Estimated by a model fitted to DFT

RuO$_2$ (110) on Ir (111) was studied in ML-r2SCAN+rVV10, where its work of separation equals 2.1 J/m².